Estimated by a model fitted to DFT

1. ferroelectric orthorhombic HfO2, substitutional Sc impurity at the Hf site neighboring a substitutional Ta impurity at the Hf site: ML-estimated HSE (remark: shallow levels aren't counted) transition level above valence band (-2/-4) 5.41 eV
2. baddeleyite (ZrO2), substitutional Ge impurity at the Zr site neighboring Ni in an interstitial position: ML-predicted HSE (remark: shallow levels aren't counted) transition level above valence band (+1/0) 2.99 eV
3. alpha-quartz SiO2 (P3_221), substitutional As impurity at the Si site neighboring a native Si interstitial: surrogate HSE (remark: shallow levels aren't counted) transition level above valence band (+1/-1) 5.89 eV
4. ordered Hf0.5Zr0.5O2 (Pc), substitutional P impurity at the O site neighboring a substitutional Sc impurity at the Hf site, alloy in an ordered configuration: estimated HSE (remark: shallow levels aren't counted) transition level above valence band (+4/+2) 2.31 eV
5. InGaZnO4 (P2/m), substitutional Ti impurity at the In site neighboring a substitutional W impurity at the In site, alloy in an ordered configuration: estimated HSE (remark: shallow levels aren't counted) transition level above valence band (+4/+3) 1.87 eV
6. β-Si3N4 (P6_3/m), substitutional Cd impurity at the Si site neighboring a substitutional La impurity at the Si site: ML-predicted HSE (remark: shallow levels aren't counted) transition level above valence band (-2/-3) 2.71 eV
7. theta-Al2O3, substitutional La impurity at the Al site neighboring a substitutional Sb impurity at the Al site: ML-estimated HSE (remark: shallow levels aren't counted) transition level above valence band (0/-2) 6.09 eV
8. Si, Mn in an interstitial position neighboring N in an interstitial position: ML-estimated HSE (remark: shallow levels aren't counted) transition level above valence band (+1/0) 0.6 eV
9. hafnon (HfSiO4), Hf antisite on the Si site neighboring Mn in an interstitial position: ML-predicted HSE (remark: shallow levels aren't counted) transition level above valence band (+1/0) 4.3 eV
10. AlN, substitutional Ba impurity at the Al site neighboring a substitutional In impurity at the Al site: ML-HSE (remark: shallow levels aren't counted) transition level above valence band (0/-1) 1.61 eV
11. 3C-SiC (F-43m), Sb on Si's site next to a vacancy of C: estimated HSE (remark: shallow levels aren't counted) transition level above valence band (+3/+2) 0.78 eV
12. GaN, substitutional Li impurity at the Ga site neighboring a substitutional Na impurity at the Ga site: ML-HSE (remark: shallow levels aren't counted) transition level above valence band (-2/-3) 1.69 eV
13. cubic BAs, substitutional Ca impurity at the B site neighboring a substitutional Mo impurity at the B site: estimated HSE (remark: shallow levels aren't counted) transition level above valence band (+2/+1) 0.48 eV
14. AlAs, substitutional O impurity at the As site neighboring a substitutional Ta impurity at the Al site: ML-predicted HSE (remark: shallow levels aren't counted) transition level above valence band (0/-1) 1.57 eV
15. C (Fd-3m), Li on C's site next to Si on C's site: ML-estimated HSE (remark: shallow levels aren't counted) transition level above valence band (-2/-3) 5.23 eV
16. beta-Ga2O3 (C2/m), P on O's site next to Si on Ga's site: estimated HSE (remark: shallow levels aren't counted) transition level above valence band (+2/0) 2.13 eV
17. bixbyite In2O3 (Ia-3), Zn on In's site next to a vacancy of In: surrogate HSE (remark: shallow levels aren't counted) transition level above valence band (0/-1) 1.6 eV
18. GaAs, substitutional Lu impurity at the Ga site neighboring a missing Ga atom: ML-predicted HSE (remark: shallow levels aren't counted) transition level above valence band (0/-1) 0.23 eV
19. InP, substitutional Ta impurity at the In site neighboring a missing In atom: ML-predicted HSE (remark: shallow levels aren't counted) transition level above valence band (+1/0) 0.17 eV
20. 2H-WSe2 (P63/mmc), Se on W's site next to a vacancy of Se: surrogate HSE (remark: shallow levels aren't counted) transition level above valence band (0/-1) 0.74 eV